# Surrogate-model predictions for possibly hypothetical materials

[an ML model of a learned potential] amorphous As50Ge9Te34Se7: ρ = 4.99 g cm⁻³
[an ML model of a learned potential] Ga10Ge27S59Se4 glass: ρ = 2.99 g cm⁻³
[an ML model of a learned potential] As11Ge25S64 glass: ρ = 2.59 g cm⁻³
[an ML model of a learned potential] Si0.51Al0.41La0.08O1.755 glass: ρ = 2.79 g cm⁻³
[an ML model of a learned potential] Si0.81Ta0.19OxNy glass (N/(N+O) = 0.18): ρ = 3.40 g cm⁻³
[an ML model of a learned potential] Si0.75Y0.25OxNy glass (N/(N+O) = 0.4): ρ = 3.39 g cm⁻³
[an ML model of a learned potential] Si0.55La0.45O1.775 glass: ρ = 4.31 g cm⁻³
[an ML model of a learned potential] Ta0.49Y0.34Si0.17O2.075 glass: ρ = 5.93 g cm⁻³
[an ML model of a learned potential] Sr0.61Ta0.25Sn0.14O1.515 glass: ρ = 5.22 g cm⁻³
[an ML model of a learned potential] Ga14Ge30Se6Te50 glass: ρ = 5.23 g cm⁻³
[an ML model of a learned potential] La0.5Al0.26Si0.24O1.62 glass: ρ = 4.71 g cm⁻³
[an ML model of a learned potential] Si0.75Ti0.25OxNy glass (N/(N+O) = 0.08): ρ = 2.54 g cm⁻³
[an ML model of a learned potential] Te0.78La0.17Ta0.05O1.94 glass: ρ = 5.05 g cm⁻³
[an ML model of a learned potential] As12Ga25S35Se28 glass: ρ = 3.78 g cm⁻³
[an ML model of a learned potential] As11Ga6S39Se44 glass: ρ = 3.42 g cm⁻³
[an ML model of a learned potential] Al0.54Mg0.35Ti0.11O1.38 glass: ρ = 3.02 g cm⁻³